Machine-learning estimates, not calculations

formula & space group & system & method & remark & result \\
\hline
SnO2 & - & Te_O + V_O complex in charge state +2, rutile & ML-r2SCAN & - & migration barrier 2.63 eV \\
C & Fd-3m & interstitial Be next to interstitial Mn & surrogate HSE06 & shallow levels aren't counted & ε(+3/+2) above the valence band maximum 0.48 eV \\
germanium & - & complex of the Ga-on-Ge substitution and Zr substituting for Ge at nearest-neighbour separation & surrogate HSE06 & - & binding energy when E_F lies at the valence band's top -0.03 eV \\
α-quartz SiO2 & - & complex of the Lu-on-Si substitution and the Cd-on-Si substitution at nearest-neighbour separation & ML-predicted HSE06 & - & association energy for Cd_Si(0) + Lu_Si(+1) → Cd_Si–Lu_Si(+1) 2.03 eV \\